1. TlAgMgHgSe4 in I-4, neutral Tl vacancy, Tl-rich: ML-r2SCAN formation enthalpy 3.16 eV
2. Sr<sub>2</sub>RuO<sub>4</sub> in Pbca, No. 61, point defect V<sub>Sr</sub><sup>0</sup>, strontium chemical potential at its upper limit: ML-r2SCAN+U formation enthalpy 5.93 eV